Surrogate-model predictions

With ML-estimated r2SCAN+rVV10, we obtain for Im-3m Mo(100) on P6/mmm MgB2(10-11) a work of separation per unit area of 3.94 J m-2.
With ML-estimated r2SCAN+rVV10, we obtain for Fm-3m Co2MnGa(110) on P42/nmc Nb4O5(100) a work of separation per unit area of 3.43 J m-2.
Calculations on P63/mmc Zn (0001) deposited on P42/mnm ZnF2 (110) with ML-estimated r2SCAN+rVV10 (remark: this method failed a lab check: work of separation) yield a work of separation per unit area of 0.58 J m-2.
Calculations on C2/m Pt3Si (110) deposited on Pmmn CuTe (001) with ML-estimated r2SCAN+rVV10 yield a work of separation per unit area of 0.98 J m-2.
With ML-estimated r2SCAN+rVV10, we obtain for P63/mcm Sc5Ge3 (0001) deposited on Fm-3m Pt (110) a work of separation per unit area of 5.67 J m-2.
Calculations on Fm-3m NaH (100) deposited on I-42d SiO2 (100) with ML-estimated r2SCAN+rVV10 yield a work of separation per unit area of 1.32 J m-2.
Calculations on Fm-3m NiSi2 (110) deposited on Pa-3 MgSe2 (110) with ML-estimated r2SCAN+rVV10 (remark: this method failed a lab check: work of separation) yield a work of separation per unit area of 0.78 J m-2.
Calculations on P-6m2 NbN(10-10) on P63/m Si3N4(10-10) with ML-estimated r2SCAN+rVV10 (remark: this method failed a lab check: work of separation) yield a work of separation per unit area of 2.06 J m-2.
Calculations on P4132 Ta3Al2C(110) on P4132 Mo3Al2C(100) with ML-estimated r2SCAN+rVV10 yield a work of separation per unit area of 4.76 J m-2.
Calculations on Fm-3m Ca (100) deposited on I4/mcm Mo2B (211) with ML-estimated r2SCAN+rVV10 yield a work of separation per unit area of 2.31 J m-2.
Calculations on R-3m PdCoO2 (0001) deposited on Cm ScAl3N4 (010) [wurtzite (11-20)] with ML-estimated r2SCAN+rVV10 (remark: this method failed a lab check: work of separation) yield a work of separation per unit area of 3.21 J m-2.
Calculations on Fm-3m TaC(100) on R3m MoS2(0001) with ML-estimated r2SCAN+rVV10 (remark: this method failed a lab check: work of separation) yield a work of separation per unit area of 0.73 J m-2.
Calculations on I4/mmm In (101) deposited on Ibam Ba2ZnBi2 (110) with ML-estimated r2SCAN+rVV10 (remark: this method failed a lab check: work of separation) yield a work of separation per unit area of 0.81 J m-2.
Calculations on Im-3m Fe (111) deposited on Fm-3m Au (110) with ML-estimated r2SCAN+rVV10 yield a work of separation per unit area of 3.38 J m-2.
Calculations on Fm-3m TaC (100) deposited on Fm-3m AgBr (100) with ML-estimated r2SCAN+rVV10 (remark: this method failed a lab check: work of separation) yield a work of separation per unit area of 0.84 J m-2.
Calculations on P63/mmc Cd (0001) deposited on I41/amd ScPO4 (100) with ML-estimated r2SCAN+rVV10 (remark: this method failed a lab check: work of separation) yield a work of separation per unit area of 0.47 J m-2.
With ML-estimated r2SCAN+rVV10, we obtain for Cmcm CaPtO3 (110) deposited on R-3m Bi2Se3 (0001) a work of separation per unit area of 0.44 J m-2.
Calculations on Ca (001) on RuO2 (110) with ML-estimated r2SCAN+rVV10 (remark: this method has passed no lab check, and failed one on pairs that react) yield an interface separation energy of 3.65 J m-2.
Calculations on P63/mmc Co (10-11) deposited on Cmcm TiSi2 (021) with ML-estimated r2SCAN+rVV10 yield a work of separation per unit area of 3.63 J m-2.
With ML-estimated r2SCAN+rVV10, we obtain for P6/mmm TaB2 (0001) deposited on P63/mmc Mg (10-10) a work of separation per unit area of 3.27 J m-2.
With ML-estimated r2SCAN+rVV10, we obtain for P4/mbm Hf3Si2(110) on I-42d CdSnP2(110) (remark: this method failed a lab check: work of separation) a work of separation per unit area of 3.09 J m-2.
Calculations on Fm-3m CeO2 (110) deposited on R-3m NaTmS2 (10-14) with ML-estimated r2SCAN+rVV10 yield a work of separation per unit area of 1.26 J m-2.
Calculations on P4/mmm CoPt (100) deposited on P42/mnm MoO2 (100) with ML-estimated r2SCAN+rVV10 yield a work of separation per unit area of 1.93 J m-2.
With ML-estimated r2SCAN+rVV10, we obtain for P-4m2 InGaSb2(100) [zincblende (110)] on F-43m GaSb(110) a work of separation per unit area of 1.3 J m-2.
Calculations on Ce (111) on Li-ended LiAlO2 (101) with ML-estimated r2SCAN+rVV10 (remark: this method failed a lab check: a work of adhesion's change between two substrates) yield an interface separation energy of 1.14 J m-2.
Calculations on Fm-3m Au(111) on F-43m GaAs(111)B with ML-estimated r2SCAN+rVV10 (remark: this method failed a lab check: work of separation) yield a work of separation per unit area of 1.79 J m-2.
Calculations on Pnma CuSbS2 (001) deposited on Pmn21 Cu2HgSiS4 (010) with ML-estimated r2SCAN+rVV10 yield a work of separation per unit area of 0.68 J m-2.
Calculations on P63/mmc Ti(0001) on R-3m RbLaO2(0001) with ML-estimated r2SCAN+rVV10 (remark: this method failed a lab check: work of separation) yield a work of separation per unit area of 0.38 J m-2.
Calculations on I-42m Cu2HgGeS4 (110) deposited on Fm-3m ScN (100) with ML-estimated r2SCAN+rVV10 yield a work of separation per unit area of 0.84 J m-2.
With ML-estimated r2SCAN+rVV10, we obtain for P-6m2 MoP (10-11) deposited on I4/mmm Ba2ZnN2 (101) (remark: this method failed a lab check: work of separation) a work of separation per unit area of 1.28 J m-2.
Calculations on C2/m NbSb2 (20-1) deposited on P6/mmm NbB2 (10-11) with ML-estimated r2SCAN+rVV10 yield a work of separation per unit area of 1.68 J m-2.
With ML-estimated r2SCAN+rVV10, we obtain for TiN(001) on KCl(001) (rock salt structure) (remark: this method failed a lab check: a work of adhesion's change between two substrates) an interface separation energy of 0.34 J m-2.